Surrogate-model predictions for materials that may not exist (not simulated directly).

With ML-DFT-r2SCAN, we obtain for InBiV<sub>2</sub>O<sub>8</sub> (I-4m2, no. 119) a r²SCAN bandgap excluding SOC of 3.06 eV.
With ML-DFT-r2SCAN, we obtain for Ag<sub>2</sub>ScAlO<sub>4</sub> (Pmn2<sub>1</sub>, no. 31) a r²SCAN bandgap excluding SOC of 1.43 eV.
With ML-DFT-r2SCAN, we obtain for PbSc<sub>2</sub>S<sub>4</sub> (Fd-3m, no. 227) a r²SCAN bandgap excluding SOC of 1.69 eV.
With ML-DFT-r2SCAN, we obtain for InGa<sub>3</sub>SbP<sub>3</sub> (P-1, no. 2) a r²SCAN bandgap excluding SOC of 0.98 eV.
Calculations on Gd<sub>2</sub>ZnTi<sub>3</sub>O<sub>10</sub> (I-4m2, no. 119) with ML-DFT-r2SCAN yield a r²SCAN bandgap excluding SOC of 2.69 eV.
With ML-DFT-r2SCAN, we obtain for C<sub>12</sub>H<sub>8</sub>F<sub>2</sub>O<sub>2</sub> (P2<sub>1</sub>/c, no. 14) a r²SCAN bandgap excluding SOC of 2.66 eV.
Calculations on C15H17NO2 (P-1) with ML-DFT-r2SCAN yield a r²SCAN bandgap excluding SOC of 3.25 eV.
With ML-DFT-r2SCAN, we obtain for KTmPd<sub>2</sub>OF<sub>6</sub> (P2<sub>1</sub>/c, no. 14) (remark: 4f levels left out) a r²SCAN bandgap excluding SOC of 1.17 eV.